Surrogate-model predictions

According to estimated r2SCAN+rVV10, hexagonal Pt2B (10-10) on cubic Mo3Ge (111) has an ideal work of separation of 4.55 J/m2.

According to estimated r2SCAN+rVV10, monoclinic Ga2O3 (100) on tetragonal LaOBr (001) has an ideal work of separation of 0.3 J/m2.

At the estimated r2SCAN+rVV10 level, Pnnm FeP2(010) on R-3c Fe2O3(01-12) shows an ideal work of separation of 1.53 J/m2.

According to estimated r2SCAN+rVV10, R-3m KNdTe2(10-11) on F-43m GaSb(110) has an ideal work of separation of 0.26 J/m2.

According to estimated r2SCAN+rVV10, hexagonal NbB2 (0001) on cubic Cu3Au (111) has an ideal work of separation of 3.98 J/m2.

According to estimated r2SCAN+rVV10, pyrite-type PdSb2 (111) on cubic HoTl (111) has an ideal work of separation of 2.71 J/m2.

According to estimated r2SCAN+rVV10, hexagonal Ru (10-11) on rhombohedral LiTaO3 (11-20) (remark: this method failed a lab check: work of separation) has an ideal work of separation of 1.79 J/m2.

At the estimated r2SCAN+rVV10 level, the V (110)/HfO2 (110) (polar orthorhombic hafnia type) interface (remark: this method failed a lab check: a work of adhesion's change between two substrates) shows an ideal work of separation of 2.58 J/m2.

According to estimated r2SCAN+rVV10, bcc Ta (100) on cubic TiIr3 (110) has an ideal work of separation of 6.01 J/m2.

According to estimated r2SCAN+rVV10, hexagonal Ti (0001) on α-AlAsO4 (0001) (remark: this method failed a lab check: work of separation) has an ideal work of separation of 4.4 J/m2.

According to estimated r2SCAN+rVV10, A15 Nb3Au (100) on cubic TmMg (110) has an ideal work of separation of 3.14 J/m2.

According to estimated r2SCAN+rVV10, fcc Pb (111) on trigonal CaMg2Sb2 (0001) (remark: this method failed a lab check: work of separation) has an ideal work of separation of 0.68 J/m2.